According to ML-r2SCAN meta-GGA, CaMg6Ga2 (space group No. 123) has a shear modulus of 25.3 GPa.
At the ML-r2SCAN meta-GGA level, Pt8Al (space group I4/mmm) shows a shear modulus of 75 GPa.